Estimated by a model fitted to DFT

| crystal | space group | case | functional | remark | result |
|---|---|---|---|---|---|
| α-Al2O3 | R-3c | C on O's site next to interstitial F | estimated hybrid DFT (HSE06) | shallow levels aren't counted | transition level above valence band (+2/+1) 2.55 eV |
| m-hafnium oxide | - | (Si_O–V_O) defect complex | ML-estimated hybrid DFT (HSE06) | - | binding energy (positive if they attract) (Si_O(-2) + v_O(+2) → Si_O–v_O(0)) 2.72 eV |
| 3C-silicon carbide | - | pair made of Na at an interstitial site and vanadium at an interstitial site | ML-hybrid DFT (HSE06) | - | binding energy (positive if they attract) (Na_i(+1) + vanadium_i(+1) → Na_i–vanadium_i(+2)) -0.05 eV |